| Compound | Space group | Case | Functional | Remark | Result |
|---|---|---|---|---|---|
| Cd$_7$MgRb$_8$Po$_8$S$_4$ | P2$_1$, no. 4 | - | ML-r²SCAN+rVV10 | - | electron effective mass m* 0.184 m_0 |
| CuAlTeSe | P2$_1$/c, no. 14 | - | ML-r²SCAN | - | r2SCAN high-frequency relative permittivity 7.38 |
| Sc$_3$KO$_5$ | C2/m, no. 12 | - | ML-r²SCAN | - | estimated electronic band gap 4.09 eV |
| amorphous (In$_2$O$_3$)$_{0.407}$(Ga$_2$O$_3$)$_{0.22}$(SiO$_2$)$_{0.374}$ | - | - | ML-r²SCAN+rVV10 | a learned potential made the glass | ΔE$_f$ -2.14 eV/atom |
| Sb (0001) in contact with LiNbO$_3$ (11−20) | - | - | ML-r²SCAN+rVV10 with HSE06 band edges | - | n-SBH 1.10 eV |
| amorphous Al$_2$O$_3$/crystalline TaWN$_2$ interface | - | - | ML-r²SCAN | a learned potential made the glass; this method failed a lab check | eWF 4.83 eV |
| Al$_3$Au$_4$Ca | P4/mmm, no. 123 | - | ML-r²SCAN | - | estimated electronic band gap 0.00 eV |
| TaN (10-10) [P-62m] deposited on B$_2$O$_3$ (01-11) [P3$_1$21] | - | - | ML-r²SCAN+rVV10 with HSE06 band edges | this method failed a lab check | n-SBH 3.29 eV |
| Ag$_3$B$_2$AlO$_6$ | I-4, no. 82 | paired Al-on-B and B-on-Al antisites, charge: 0 | ML-r²SCAN | - | ΔE for site exchange of a nearby atom pair 0.44 eV |
| bilayer TiSiTe | - | - | ML-r²SCAN+rVV10 | this method failed a lab check | work of separation 0.459 J/m^2 |
| Pd$_2$Ni$_{15}$CuFe$_6$ | R-3, no. 148 | - | ML-r²SCAN | - | K$_0$ 203 GPa |
| WNiCaBaO$_6$ | F-43m, no. 216 | - | ML-r²SCAN+U | - | electron effective mass m* 2.71 m_0 |
| AcRhB$_2$O$_6$ | R-3, no. 148 | - | ML-r²SCAN | - | electron effective mass m* 2.14 m_0 |
| C$_{17}$H$_{15}$NO | Pmm2, no. 25 | - | ML-r²SCAN+rVV10 | - | heat of formation -0.05 eV/atom |
| yttrium titanium oxysulfide(112) surface | I4/mmm, no. 139 | from the bulk band edges | ML-HSE | - | IP 5.75 eV |
| Mg5Hf | Amm2 | - | ML-r²SCAN | - | shear elastic modulus 26.0 GPa |
| CuAu(101) on Si3N4(10−10) (α-silicon nitride structure) | - | - | ML-r²SCAN+rVV10 with HSE06 band edges | - | n-SBH 4.34 eV |
| C$_9$H$_8$N$_2$ | Pc, no. 7 | - | ML-r²SCAN+rVV10 | - | valence-band hole effective mass 5.7 m_0 |
| Dy$_2$NF$_2$ | P-3m1, no. 164 | - | ML-r²SCAN+rVV10 | - | K$_0$ 133 GPa |
| monolayer GaS on Pt(100) | - | - | ML-r²SCAN+rVV10 with HSE06 band edges | this method failed a lab check | n-SBH 1.11 eV |
| a-SiO$_2$/a-HfO$_2$ interface with Ac–Sn oxide interlayer (cation ratio 50:50) | - | - | ML-r²SCAN | a learned potential made the glass; this method failed a lab check; the HfO2 is largely crystalline | V$_t$ shift -0.401 V |
| Al$_2$Cr$_3$VC$_2$ | P3m1, no. 156 | - | ML-r²SCAN | - | K$_0$ 160 GPa |
| amorphous In$_{25}$Se$_{75}$ (at.%) | - | - | ML-r²SCAN+rVV10 | a learned potential made the glass | mass density (ρ) 5.08 g/cm3 |
| C$_8$H$_{15}$V$_9$O$_2$Ru | P2$_1$, no. 4 | - | ML-r²SCAN+rVV10 | - | heat of formation -0.40 eV/atom |
| BaSrB4O8 | I422 | - | ML-r²SCAN | - | static relative permittivity 7.1 |
| C$_8$H$_8$Cl$_2$CoN$_4$ | I4$_1$22, no. 98 | - | ML-r²SCAN and r²SCAN+rVV10 | - | electronic contribution to the dielectric constant 3.05 |
| BaSnO$_3$/PbHf$_{0.75}$Ti$_{0.25}$O$_3$ heterojunction grown on LaAlO$_3$(001) | - | - | an ML model of a dielectric-dependent hybrid + spin-orbit coupling | this method failed a lab check | conduction band offset (second layer relative to the first layer) 0.72 eV |
| ZnSr$_2$O$_3$ | Imm2, no. 44 | strontium interstitial | ML-r²SCAN with HSE06 band edges | further charges may be stable | (+1/0) thermodynamic transition level above the valence band edge 3.29 eV |
| CuSc4N4 | I4/mmm | - | ML-GGA-PBEsol | - | shear elastic modulus 122 GPa |
| Sc$_5$AgTe$_8$ | F-43m, no. 216 | - | ML-r²SCAN | - | static relative permittivity 15.9 |
| amorphous Hf$_{0.65}$La$_{0.33}$Y$_{0.02}$O$_{0.73}$N$_{0.73}$ | - | - | ML-r²SCAN | a learned potential made the glass | static dielectric constant ε$_0$ 24.8 |
| HfAgSi$_2$O$_7$(310) surface | C2, no. 5 | - | ML-RPBE | - | E$_{ads}$ of OOH (RPBE) 3.75 eV |